ML-r²SCAN+rVV10 with HSE06 band edges predicts that PdTe (10-11) deposited on CaMgC2O6 (10-14) (remark: this method failed a lab check) has an n-SBH of 3.79 eV.
ML-r²SCAN+rVV10 with HSE06 band edges predicts that V (111) deposited on Tl2PtCl6 (111) (remark: this method failed a lab check) has an n-SBH of 0.30 eV.
ML-r²SCAN+rVV10 with HSE06 band edges gives TiN (100) deposited on BaCu2O2 (001), coincidence cell 2 (remark: this method failed a lab check) an n-SBH of 0.20 eV.
ML-r²SCAN+rVV10 with HSE06 band edges predicts that FePt (100) deposited on GaPO4 (0001) (remark: this method failed a lab check) has an n-SBH of 2.29 eV.
ML-r²SCAN+rVV10 with HSE06 band edges predicts that monoclinic MoO2 (010) deposited on TmOI (001) (remark: this method failed a lab check; 4f levels left out) has an n-SBH of 3.27 eV.
ML-r²SCAN+rVV10 with HSE06 band edges gives TiAl3 (001) deposited on Ba2ZnAs2 (010) (remark: this method failed a lab check) an n-SBH of 0.19 eV.
ML-r²SCAN+rVV10 with HSE06 band edges predicts that Pd4Se (100) deposited on CsH (100) (remark: this method failed a lab check) has an n-SBH of 0.76 eV.
ML-r²SCAN+rVV10 with HSE06 band edges predicts that YZn (110) deposited on SiO2 (101) (P4_12_12) (remark: this method failed a lab check) has an n-SBH of 2.30 eV.
ML-r²SCAN+rVV10 with HSE06 band edges gives Ti3O (0001) deposited on CdF2 (111) (remark: this method failed a lab check) an n-SBH of 0.12 eV.
ML-r²SCAN+rVV10 with HSE06 band edges predicts that Fm-3m Ag(111) on I41/a BaMoO4(112) (remark: this method failed a lab check) has an n-SBH of 1.30 eV.
ML-r²SCAN+rVV10 with HSE06 band edges predicts that NbP (001) deposited on Bi2OS2 (001) (remark: this method failed a lab check) has an n-SBH of -0.28 eV.
ML-r²SCAN+rVV10 with HSE06 band edges gives Ti2O3 (0001) deposited on NbRuSb (110) (remark: this method failed a lab check) an n-SBH of 0.44 eV.
ML-r²SCAN+rVV10 with HSE06 band edges gives TiSi2 (111) (Fddd) deposited on Sr2ZnN2 (110) (remark: this method failed a lab check) an n-SBH of 0.09 eV.
ML-r²SCAN+rVV10 with HSE06 band edges gives TiRu (110) deposited on TiO2 (101) (I4_1/amd) (remark: this method failed a lab check) an n-SBH of 0.14 eV.
ML-r²SCAN+rVV10 with HSE06 band edges gives Pm-3n Nb3Te(110) on Pnnm FeAs2(010), fit 2 (remark: this method failed a lab check) an n-SBH of 0.38 eV.
ML-r²SCAN+rVV10 with HSE06 band edges predicts that Ti2O (01-11) deposited on InSe (0001) (P-6m2) (remark: this method failed a lab check) has an n-SBH of 0.58 eV.
ML-r²SCAN+rVV10 with HSE06 band edges gives I4/mcm Ta2B(101) on Fm-3m PbTe(111) (remark: this method failed a lab check) an n-SBH of -0.39 eV.
ML-r²SCAN+rVV10 with HSE06 band edges predicts that NiSb (10-10) deposited on InN (11-20), coincidence cell 2 (remark: this method failed a lab check) has an n-SBH of -0.69 eV.
ML-r²SCAN+rVV10 with HSE06 band edges predicts that ZrH2 (101) deposited on KErTe2 (0001), coincidence cell 2 (remark: this method failed a lab check; 4f levels left out) has an n-SBH of 1.85 eV.
ML-r²SCAN+rVV10 with HSE06 band edges gives Fm-3m Ag(111) on P-3m1 Ba3MgNb2O9(0001) (remark: this method failed a lab check) an n-SBH of 1.84 eV.
ML-r²SCAN+rVV10 with HSE06 band edges gives Pb (110) deposited on TiO2 (100) (P4_2/mnm) (remark: this method failed a lab check) an n-SBH of 0.45 eV.
ML-r²SCAN+rVV10 with HSE06 band edges gives Au (110) deposited on CaCl2 (010) (remark: this method failed a lab check) an n-SBH of 3.58 eV.
ML-r²SCAN+rVV10 with HSE06 band edges predicts that CoPt (001) deposited on CuInS2 (110) (remark: this method failed a lab check) has an n-SBH of 0.05 eV.
ML-r²SCAN+rVV10 with HSE06 band edges gives P63mc Ru7B3(0001) on P63/mmc GaS(0001) (remark: this method failed a lab check) an n-SBH of 0.64 eV.
ML-r²SCAN+rVV10 with HSE06 band edges predicts that As (0001) deposited on FeSi (110), coincidence cell 3 (remark: this method failed a lab check) has an n-SBH of 0.59 eV.
ML-r²SCAN+rVV10 with HSE06 band edges gives RhSi (110) deposited on Ca4P2O (001) (remark: this method failed a lab check) an n-SBH of 0.76 eV.
ML-r²SCAN+rVV10 with HSE06 band edges gives MnIr (112) deposited on Nb2O5 (100) (remark: this method failed a lab check) an n-SBH of 0.63 eV.
ML-r²SCAN+rVV10 with HSE06 band edges predicts that Al (100) deposited on ScAlN2 (110) [wurtzite (10-10)], coincidence cell 2 (remark: this method failed a lab check) has an n-SBH of 1.40 eV.
ML-r²SCAN+rVV10 with HSE06 band edges predicts that P6/mmm LaCu2(10-11) on C2/c LuNbO4(110) (remark: this method failed a lab check) has an n-SBH of 0.78 eV.
ML-r²SCAN+rVV10 with HSE06 band edges predicts that AuSn (0001) deposited on orthorhombic perovskite BaTiO3 (100) (remark: this method failed a lab check) has an n-SBH of 0.23 eV.
ML-r²SCAN+rVV10 with HSE06 band edges predicts that Pm-3m CoGa(110) on Pnma LaInO3(110) (remark: this method failed a lab check) has an n-SBH of 1.75 eV.
ML-r²SCAN+rVV10 with HSE06 band edges predicts that TaP (001) deposited on AlN (11-20) (remark: this method failed a lab check) has an n-SBH of 2.51 eV.